{"formula": "C₁₂H₆Cl₂Cu₂FeN₈", "sg": "C2/c", "case": "(100) surface plane, from the bulk band edges", "xc": "ML-HSE", "ionization energy [eV]": 5.51}
{"formula": "CaCrO₄(100)/CuGaSe₂(110) stack, coincidence cell 2", "xc": "ML-r2SCAN+rVV10", "remark": "this method failed a lab check", "work of interfacial separation [J/m²]": 0.53}
{"formula": "Zn₃TeSe₂", "sg": "Cc", "case": "(010) surface plane", "xc": "an ML model of the study of adsorption in HSE06+D4 (starting from r2SCAN+rVV10's structures)", "O* adsorption energy ΔE_ads (hybrid DFT, HSE06+D4) [eV]": 2.10}
{"formula": "RbLi2PTe4", "sg": "I-42m", "case": "at 300 K", "xc": "ML-r2SCAN+rVV10", "κ_L (isotopically pure) [W/(m K)]": 0.88}
{"formula": "K2In2As3", "sg": "C2/m", "case": "Sn on In's site", "xc": "ML-DD-RSH-CAM", "remark": "further charges may be stable", "(0/1−) charge transition level above the VBM [eV]": 1.00}
{"formula": "GeMo2N4", "sg": "I-4m2", "xc": "ML-r²SCAN", "room-temperature resistivity [uOhm cm]": 39.9}
{"formula": "Sr8Ta3NbH4O20", "sg": "P-1", "xc": "ML-r²SCAN", "electron effective mass [m_e]": 2.48}
{"formula": "RaZrTe₃", "sg": "Pnma", "xc": "ML-DD-r2SCANH with spin-orbit coupling", "predicted band-gap energy [eV]": 0.48}
{"formula": "amorphous aluminum hafnium boron oxide (Al₀.₅₅Hf₀.₃₂B₀.₁₃O₁.₆₆)", "xc": "ML-r²SCAN", "remark": "a learned potential made the glass", "static dielectric constant ε_0": 11.2}
{"formula": "β-Al₁.₂₅Ga₀.₇₅O₃/β-Al₀.₅In₀.₂₅Ga₁.₂₅O₃ interface, pseudomorphic on β-In₀.₂₅Ga₁.₇₅O₃(001)", "xc": "an ML model of a dielectric-dependent hybrid with spin–orbit coupling", "remark": "this method failed a lab check", "band offset CBM(β-Al₀.₅In₀.₂₅Ga₁.₂₅O₃) − CBM(β-Al₁.₂₅Ga₀.₇₅O₃) [eV]": -0.84}
{"formula": "amorphous magnesium titanium tellurium oxide (Mg₀.₅₂Ti₀.₄₂Te₀.₀₆O₁.₄₈)", "xc": "ML-HSE", "remark": "a learned potential made the glass", "predicted electronic band gap taking tail states into account [eV]": 4.11}
{"formula": "Cs₂PbCe₂Se₆", "sg": "C2/m", "xc": "ML-r2SCAN+rVV10, without spin-orbit coupling, over all directions", "electron effective mass [m_e]": 46}
{"formula": "a-Se-As-Si-Ge (22 at.% As, 13 at.% Si and 12 at.% Ge, balance Se)", "xc": "ML-HSE", "remark": "a learned potential made the glass", "predicted band gap excluding tail states [eV]": 2.26}
{"formula": "Pd₈P₂Te", "sg": "C2/m", "xc": "ML-HSE", "predicted band-gap energy [eV]": 0.00}
{"formula": "Mg₈Sc₁₈Al₂B₈N₃", "sg": "Fm-3m", "case": "(111) surface plane", "xc": "ML-r2SCAN+rVV10", "specific surface energy [J/m²]": 1.47}
{"formula": "MoSi₂N₄ monolayer on a Td-WTe₂ electrode", "xc": "ML-r2SCAN+rVV10 with HSE06 band edges", "remark": "this method failed a lab check", "Schottky barrier to the conduction band [eV]": 0.95}
{"formula": "Cr2MnAs2", "sg": "P4/nmm", "xc": "ML-r2SCAN+rVV10", "enthalpy of formation [eV per atom]": -0.29}
{"formula": "Au₃Ca deposited on HfO₂", "xc": "ML-r²SCAN", "remark": "a learned potential made the glass; this method failed a lab check", "Φ_m,eff [eV]": 3.68}
{"formula": "a-Ge-Te-Sb (23 at.% Te and 18 at.% Sb, balance Ge)", "xc": "ML-r2SCAN+D3", "remark": "a learned potential made the glass", "predicted band gap excluding tail states [eV]": 1.05}
{"formula": "Y₂Si₃", "sg": "Pmmn", "case": "(011) surface plane", "xc": "ML-r²SCAN", "specific surface energy [J/m²]": 1.04}
{"formula": "ZrNb₂Ti", "sg": "P3m1", "case": "(11-21) surface plane", "xc": "ML-r²SCAN", "specific surface energy [J/m²]": 2.00}
{"formula": "In₀.₀₆₂₅Ga₀.₉₃₇₅As₀.₁₈₇₅P₀.₈₁₂₅/AlAs₀.₅P₀.₅ interface, pseudomorphic on InP(110)", "xc": "ML-HSE06 with spin–orbit coupling", "remark": "this method failed a lab check", "band offset CBM(AlAs₀.₅P₀.₅) − CBM(In₀.₀₆₂₅Ga₀.₉₃₇₅As₀.₁₈₇₅P₀.₈₁₂₅) [eV]": 0.23}
{"formula": "stack with a mixed oxide of samarium (75%) and carbon (25%) between amorphous SiO₂ and amorphous HfO₂", "xc": "ML-r²SCAN", "remark": "a learned potential made the glass; this method failed a lab check; the HfO2 is largely crystalline", "threshold voltage shift [V]": -0.465}
{"formula": "GeMoO₂", "sg": "P-1", "xc": "ML-r²SCAN", "room-temperature resistivity [uOhm cm]": 18.4}
{"formula": "MoTaRuIn", "sg": "F-43m", "xc": "ML-r2SCAN+rVV10", "shear modulus of elasticity [GPa]": 79}
{"formula": "Sc6Mg6ReCu11Sn12", "sg": "Pm", "xc": "ML-r²SCAN", "B_0 [GPa]": 84}
{"formula": "a-Si-Ni-C (43 at.% Ni and 5 at.% C, balance Si, 2.501 g/cm3)", "xc": "ML-r2SCAN+rVV10", "remark": "a learned potential made the glass", "formation energy per atom (E_form) [eV per atom]": -0.03}
{"formula": "BaGe(BiO₃)₂", "sg": "R-3", "case": "(10-14) surface plane", "xc": "ML-r²SCAN", "ionization energy [eV]": 5.22}
{"formula": "Ag₂CdSiSe₃S", "sg": "Cm", "case": "hydrogen interstitial, in the growth that favours it most", "xc": "ML-r2SCAN+rVV10 with HSE06 band edges", "remark": "further charges may be stable", "ΔH_f (E_F = E_VBM + E_g/2) [eV]": 1.47}
{"formula": "Br impurity in Cu at T = 700 K", "xc": "ML-r²SCAN", "free energy of solute segregation to grain boundaries [eV]": -1.12}
{"formula": "KAl₂GeAs", "sg": "Fmm2", "xc": "ML-G0W0 with spin-orbit coupling", "predicted band-gap energy [eV]": 1.13}
{"formula": "SnClF", "sg": "Pna2₁", "xc": "ML-r²SCAN", "high-frequency dielectric constant ε_∞ (r2SCAN)": 3.79}